# Neural-network predictions for real and hypothetical materials (not simulated directly)

According to ML-RPBE, a SnZn(100) slab (space group #51) has an E_ad of H using RPBE of 0.44 eV.
At the ML-RPBE level, an AlAgSn8(010) slab (space group #21) shows a RPBE adsorption energy of CH3 of 0.85 eV.
According to ML-RPBE, a LiNbZn6(110) slab (space group #225) has a RPBE adsorption energy of CH3 of 0.55 eV.
At the ML model of the study of adsorption in HSE06+D4 (starting from r²SCAN's structures) level, a Ti8NiSb2(001) slab (space group #12) shows an E_ads(H) from HSE06+D4 of -1.44 eV.
At the ML-RPBE level, the (0001) surface of ZrPtZn4 (space group P6/mmm) shows an E_ad of N using RPBE of 0.20 eV.
At the ML model of the study of adsorption in HSE06+D4 (starting from r²SCAN's structures) level, the (1-10) surface of Rb2Ca2MgTe4 (space group P-1) shows an energy of adsorption of HCOO from the D4-corrected HSE06 hybrid functional of -1.14 eV.
At the ML model of the study of adsorption in HSE06 (starting from r²SCAN's structures) level, a NiTi4Te8(40-1) slab (space group #12) shows an E_ads(Cl) from HSE06 of -0.67 eV.
At the ML-RPBE level, the (203) surface of In2Ga8SbP9 (space group P1) shows an E_ad of N using RPBE of 1.14 eV.
According to ML-RPBE, the (0001) surface of LiBaP (space group P63/mmc) has an E_ad of H using RPBE of 0.17 eV.
According to ML-RPBE, a LaV2C3(10-17) slab (space group #160) has an E_ad of O using RPBE of -1.85 eV.
At the ML-r2SCAN meta-GGA level, the (01-15) surface of Pd3As2 (space group R32) shows a r2SCAN-calculated hydrogen adsorption energy ΔE_H of -0.04 eV.
At the ML-BEEF-vdW, on RPBE's structures level, the (101) surface of ZrNiTe2O2 (space group P4/mmm) shows a BEEF-vdW-computed energy of adsorption for CO of -0.66 eV.
At the ML-RPBE level, a CaPtSi3(100) slab (space group #107) shows a RPBE adsorption energy of CO of -0.70 eV.
At the ML-r2SCAN meta-GGA level, a CsFe2(110) slab (space group #74) shows an OH adsorption energy (r2SCAN) of -1.25 eV.
According to ML-r2SCAN meta-GGA, the (103) surface of BaCa4ScPd4 (space group I4/mmm) has a r2SCAN-calculated hydrogen adsorption energy ΔE_H of -0.75 eV.
At the ML model of the study of adsorption in HSE06+D4 (starting from r²SCAN's structures) level, the (21-31) surface of La5CrPb3 (space group P-62m) shows an energy of adsorption of OH from the D4-corrected HSE06 hybrid functional of -2.55 eV.
According to ML-RPBE, a Mn7FeCo16Ir8(113) slab (space group #99) has an E_ad of O using RPBE of -0.40 eV.
According to ML-RPBE, the (111) surface of Nb2Be (space group Pbcn) has an E_ad of O using RPBE of -2.43 eV.
At the ML model of the study of adsorption in HSE06+D4 (starting from r²SCAN+rVV10's structures) level, a Cu2AuSbS4(001) slab (space group #139) shows an E_ads(H) from HSE06+D4 of -0.17 eV.
According to ML-r2SCAN meta-GGA, a FeGeMoO6(110) slab (space group #102) has a r2SCAN-calculated carbon adsorption energy ΔE_C of 4.05 eV.
At the ML-RPBE level, the (0001) surface of NdAsOs2N (space group R3m) shows a RPBE adsorption energy of CO of -1.83 eV.
At the ML-r2SCAN meta-GGA level, a LaW4O12(111) slab (space group #229) shows a CO adsorption energy (r2SCAN) of -1.29 eV.
According to ML-RPBE, the (100) surface of La2ThS5 (space group Pnma) has an E_ad of O using RPBE of 0.88 eV.
At the ML-r2SCAN meta-GGA level, a Ba2AuO2Br(11-26) slab (space group #166) shows a r2SCAN-calculated sulfur adsorption energy ΔE_S of -0.17 eV.
According to an ML model of the study of adsorption in HSE06 (starting from r²SCAN's structures), the (110) surface of TiMn2P12 (space group C2/c) has an E_ads(S) from HSE06 of -0.58 eV.
According to ML-r2SCAN meta-GGA, an YCuPt2O6(101) slab (space group #65) has a NH3 adsorption energy (r2SCAN) of -1.74 eV.
According to an ML model of the study of adsorption in HSE06 (starting from r²SCAN+rVV10's structures), a Mn2Pd(001) slab (space group #62) has an E_ads(O) from HSE06 of -0.95 eV.
According to ML-RPBE, a Tb4Ni13C4(010) slab (space group #65) has a RPBE adsorption energy of OH of -1.53 eV.
According to ML-r2SCAN meta-GGA, a SnIrO4(11-1) slab (space group #14) has a r2SCAN-calculated oxygen adsorption energy ΔE_O of 1.82 eV.
According to ML-RPBE, a SrPd3Al2(10-11) slab (space group #191) has an E_ad of S using RPBE of -1.83 eV.
At the ML-r2SCAN meta-GGA level, a Tl2HgInO4(212) slab (space group #123) shows a r2SCAN-calculated hydrogen adsorption energy ΔE_H of -1.00 eV.
At the ML-r2SCAN meta-GGA level, a Th5S3Si(10-10) slab (space group #193) shows a r2SCAN-calculated hydrogen adsorption energy ΔE_H of -0.97 eV.